Machine-learning estimates, not calculations

With surrogate r²SCAN+rVV10, we obtain for TiIr3(111) covered by cobalt distannide (100) an interfacial work of separation of 2.72 J/m^2. With surrogate r²SCAN+rVV10, we obtain for silver gallium selenide (101) covered by ruthenium diselenide (100) an interfacial work of separation of 0.65 J/m^2.